Surrogate-model predictions

We ran ML-r²SCAN+rVV10 on a film of LaOF (101) on SrGa2Te4 (010) and found that its work of separation is 0.45 J/m². When a film of ZrW2 (110) on WSi2 (101) is calculated with ML-r²SCAN+rVV10, the work of separation is 4.79 J/m². We ran ML-r²SCAN+rVV10 on the Si-terminated 312 MAX-type Ti3SiC2 (0001)/Ga (010) interface (remark: this method has passed no lab check, and failed one on pairs that react) and found that its work of separation is 2.12 J/m². We ran ML-r²SCAN+rVV10 on Pm-3m SrTl(111) on P4/mmm FePt(100) and found that its work of separation is 2.47 J/m². We ran ML-r²SCAN+rVV10 on a film of Be (0001) on AlB2-type YSi2 (10-11) and found that its work of separation is 1.9 J/m². We ran ML-r²SCAN+rVV10 on a film of Pd3S (001) on BaMoO4 (101) (remark: this method failed a lab check: work of separation) and found that its work of separation is 0.79 J/m². When Pm-3m YZn(100) on P6322 Ni3N(11-21) is calculated with ML-r²SCAN+rVV10, the work of separation is 3.91 J/m². We ran ML-r²SCAN+rVV10 on a film of Sn (110) on Rh2P (110) and found that its work of separation is 2.41 J/m². When a film of Hf3Ge2 (100) on Ca2Ge (100) is calculated with ML-r²SCAN+rVV10 (remark: this method failed a lab check: work of separation), the work of separation is 1.74 J/m². We ran ML-r²SCAN+rVV10 on a film of CaMg2N2 (0001) on CdAs2 (100) and found that its work of separation is 0.83 J/m². When a film of Nb5N6 (10-10) on Bi2Ir2O7 (100) is calculated with ML-r²SCAN+rVV10, the work of separation is 3.31 J/m². We ran ML-r²SCAN+rVV10 on Mo(110) on TiAl-ended Ti3AlN(111) (antiperovskite structure) (remark: this method has passed no lab check, and failed one on pairs that react) and found that its work of separation is 5.15 J/m².